# Approximate values from a learned model for materials that may not exist (not first-principles results)

Formula	Method	Result
film of Na(110) on YAlO3(001)	ML-r²SCAN+rVV10 with HSE06 band edges	n-SBH 2.56 eV
phosphorus in platinum at 600 K	ML-DFT-r2SCAN	grain boundary segregation free energy -1.43 eV